Values estimated by a neural network for possibly hypothetical materials (not first-principles results).

With ML-HSE06 with spin–orbit coupling, we obtain for In0.1875Ga0.8125N/In0.125Al0.4375Ga0.4375N on Cd0.1875Zn0.8125O(0001) (remark: this method failed a lab check) a conduction band discontinuity ΔEc (positive if higher in the second layer) of 0.6 eV.

With ML-HSE06 with spin–orbit coupling, we obtain for the Mg0.25Zn0.75Se–GaAs heterointerface, pseudomorphic on In0.125Ga0.875As(001) (remark: this method failed a lab check) a conduction band discontinuity ΔEc (positive if higher in the second layer) of -0.2 eV.

Calculations on the AlSb0.6875As0.3125–GaSb0.4375As0.5625 heterointerface, pseudomorphic on GaSb(001) with ML-HSE06 with spin–orbit coupling (remark: this method failed a lab check) yield a conduction band discontinuity ΔEc (positive if higher in the second layer) of -0.7 eV.

Calculations on MgS0.5Se0.5/Al0.625Ga0.375As on Hg0.625Cd0.375S(001) with ML-HSE06 with spin–orbit coupling (remark: this method failed a lab check) yield a conduction band discontinuity ΔEc (positive if higher in the second layer) of -0.2 eV.